# ML estimates for possibly hypothetical materials (not calculations)

| crystal | symmetry | case | method | remark | result |
|---|---|---|---|---|---|
| amorphous Sn73In21Ga6 oxide | - | - | ML-r2SCAN+rVV10 | a learned potential made the glass | ρ 6.59 g cm⁻³ |
| amorphous Si14Sb7Te54Se25 | - | - | an ML model of a learned potential | - | ρ 4.78 g cm⁻³ |
| Ga16AuGe11 | No. 81 | - | ML-r²SCAN | - | shear modulus of elasticity 34.6 GPa |
| Cs5SbMo4O16 | No. 15 | Sb_{Mo} | ML-HSE06 | further charges may be stable | (-/0) charge transition level above the VBM 2.21 eV |
| amorphous 58.2SiO2–23.3TiO2–12.7HfO2–5.8Y2O3 (mol%) | - | - | ML-r2SCAN+rVV10 | a learned potential made the glass | ρ 3.71 g cm⁻³ |
| amorphous S19As16Se65 | - | - | ML-HSE06 | a learned potential made the glass | predicted band gap excluding tail states 2.32 eV |
| Zr2Re3Zn | No. 166 | (10-11) facet | ML-r²SCAN | - | surface energy 2.62 J m⁻² |
| Ge0.875Sn0.125/Zn0.3125Cd0.625Mg0.0625S on Ge(001) | - | - | ML-HSE06 + spin-orbit coupling | this method failed a lab check | conduction band discontinuity ΔE_c (positive if higher in the second layer) -0.16 eV |
| P63mc GaN(10-10) on Fm-3m CrN(100) | - | - | ML-r2SCAN+rVV10 | this method failed a lab check | interfacial work of separation 1.78 J m⁻² |
| Ti3TaSi4 | Pm | - | ML-r²SCAN | - | plasma frequency ω_p 3.08 eV |
| Ba5BiSe4BrF4 | P4/nmm | - | ML-HSE06+D3 | - | predicted energy band gap 1.72 eV |
| BiMgVO5 | No. 14 | Li_{Mg} | ML-HSE06 | further charges may be stable | (0/+) charge transition level above the VBM 0.44 eV |
| ScWN3 | No. 40 | (100) facet, from the bulk band edges | ML-r²SCAN | - | E_vac − E_VBM 5.27 eV |
| MnNi8 | I4/mmm | (103) surface | ML-RPBE | - | DFT-RPBE adsorption energy E_ads of H -0.47 eV |
| interface between ZrPt3 and AlGaN2(000-1) | - | - | ML-r2SCAN with HSE06 band edges | this method failed a lab check | n-type barrier height 2.33 eV |
| Nb2Co3Ni3 | No. 47 | - | ML-r²SCAN | - | compression modulus 229 GPa |
| amorphous Nb52Sc48 oxide | - | - | ML-r²SCAN | a learned potential made the glass | low-frequency dielectric constant 23.1 |
| a-Ge28Si9Sb6S46Se11 | - | - | ML-HSE06 | a learned potential made the glass | predicted band gap excluding tail states 2.41 eV |
| BaGe2O2N2 | No. 60 | Se_{N}, in the growth limit that most favours this defect | ML-r2SCAN with HSE06 band edges | further charges may be stable | defect formation energy with E_F halfway between the VBM and CBM 2.94 eV |
| AlNpO4 | No. 60 | Al vacancy hopping, ion charge: 3, path: the easiest | ML-r2SCAN on a learned potential's paths | - | migration barrier 1.89 eV |
| amorphous Ge46Sn9S27Te18 | - | - | ML-r²SCAN | a learned potential made the glass | low-frequency dielectric constant 29.1 |
| Co7Ni5O12 | No. 72 | - | ML-r2SCAN+U | - | effective hole mass 3.9 m0 |
| interface between NiGa and AlN(000-1) | - | - | ML-r²SCAN | - | interfacial energy γ 1.87 J m⁻² |
| Ag | No. 165 | V_{Ag} (q = 0), Ag-rich growth conditions | ML-r²SCAN | - | E_form 0.79 eV |